Rough figures, taken from calculations and perturbed at random

approximate HSE06 predicts that the nearest-neighbour configuration of the Be_Ga substitutional defect and the Be-on-Ga substitution in beta-Ga2O3 [C2/m] has a depth of the 0/-1 level below the CBM of 3.12 eV.
approximate HSE06 predicts that Sc on the Hf sublattice as a nearest neighbour of a vacancy left by a missing O atom in monoclinic HfO2 [P21/c] has a transition level below conduction band (+2/+1) of 5.5 eV.